* Sr2SiBi2 [P21/c]: ML-r²SCAN+rVV10 electron effective mass 0.50 m₀
* Ta2NbGa6 [Cmcm], (001) surface: ML-r²SCAN r²SCAN adsorption energy of Cl -1.64 eV
* (111)-oriented Sn₅Pd₅Sc₂ surface [Pmmm]: ML-r²SCAN E_surf 0.92 J m-2
* amorphous Ta0.8Y0.2O1.97N0.22 on monolayer WSe2: ML-r²SCAN with hybrid band edges (remark: a learned potential made the glass; this method failed a lab check) electron tunneling barrier 0.49 eV
* junction between MgSSe (Se fraction 0.8125) and In₀.₁₂₅Al₀.₁₂₅Ga₀.₇₅Sb (substrate: InP(001)): ML-HSE06 with spin–orbit coupling (remark: this method failed a lab check) valence band lineup (first layer measured from the second layer) -2.49 eV
* a-Ge–Si–Sb–Se (8 at.% Ge, 13 at.% Si, 18 at.% Sb and 61 at.% Se): ML-HSE06 (remark: a learned potential made the glass) estimated bandgap without tail states 2.32 eV
* amorphous Ta55S45 oxynitride with 15% N: ML-r²SCAN (remark: a learned potential made the glass) static k value 13.9
* iron indium selenide (FeIn₂Se₄) [I-4]: ML-r²SCAN+rVV10 enthalpy of formation -0.56 eV atom⁻¹
* amorphous indium hafnium oxide (Hf/(In+Hf) = 0.1): ML-r²SCAN+rVV10 (remark: a learned potential made the glass) volumetric mass density 7.19 g cm⁻³
* Ba₇SbTe₅ [Cmcm]: ML-r²SCAN+rVV10 estimated bandgap 0.00 eV
* ZrCr₂/diamond(001) interface: ML-r²SCAN interface energy 3.10 J m-2
* AuScCl₆ [P-1], neutral vacant Cl site (VCl), under chlorine-rich conditions: ML-r²SCAN+rVV10 formation enthalpy 1.62 eV